Output of a DFT surrogate for possibly hypothetical materials (not simulated directly).

Compound; Theory; Gibbs energy of GB segregation [eV]
Sc in Al at 550 K; ML-r2SCAN meta-GGA; -0.4
gallium in copper at 850 K; ML-r2SCAN meta-GGA; -0.2
technetium in titanium at 600 K; ML-r2SCAN meta-GGA; -0.4
nitrogen in platinum at 850 K; ML-r2SCAN meta-GGA; -0.3
Zn in Ru at 550 K; ML-r2SCAN meta-GGA; -0.5
Sb in Cu at 850 K; ML-r2SCAN meta-GGA; -0.7
chlorine in aluminum at 550 K; ML-r2SCAN meta-GGA; -1.4
rhenium in palladium at 700 K; ML-r2SCAN meta-GGA; -0.2
vanadium in iridium at 600 K; ML-r2SCAN meta-GGA; -0.1
V in Ta at 450 K; ML-r2SCAN meta-GGA; -0.4
boron in rhodium at 850 K; ML-r2SCAN meta-GGA; -1.1
Rh in hcp Co at 550 K; ML-r2SCAN meta-GGA; -0.2
lead in platinum at 850 K; ML-r2SCAN meta-GGA; -0.5
yttrium in silver at 900 K; ML-r2SCAN meta-GGA; -0.4
Ir in Pt at 750 K; ML-r2SCAN meta-GGA; 0.1
niobium in platinum at 550 K; ML-r2SCAN meta-GGA; -0.1
nitrogen in aluminum at 500 K; ML-r2SCAN meta-GGA; -0.4
yttrium in molybdenum at 900 K; ML-r2SCAN meta-GGA; -1.4
chromium in tantalum at 550 K; ML-r2SCAN meta-GGA; -0.6
gallium in copper at 750 K; ML-r2SCAN meta-GGA; -0.2
bismuth in copper at 750 K; ML-r2SCAN meta-GGA; -1.0
gold in copper at 700 K; ML-r2SCAN meta-GGA; -0.3
barium in rhodium at 800 K; ML-r2SCAN meta-GGA; -2.1
La in an hcp Co matrix (T = 900 K); ML-r2SCAN meta-GGA; -1.8
bromine in silver at 600 K; ML-r2SCAN meta-GGA; -0.5
indium in silver at 600 K; ML-r2SCAN meta-GGA; -0.1
Sn in Cu at 800 K; ML-r2SCAN meta-GGA; -0.6
bismuth in copper at 850 K; ML-r2SCAN meta-GGA; -1.0
phosphorus in aluminum at 700 K; ML-r2SCAN meta-GGA; -0.6
F in an hcp Co matrix (T = 850 K); ML-r2SCAN meta-GGA; -1.1
yttrium in copper at 700 K; ML-r2SCAN meta-GGA; -1.4
selenium in molybdenum at 500 K; ML-r2SCAN meta-GGA; -1.5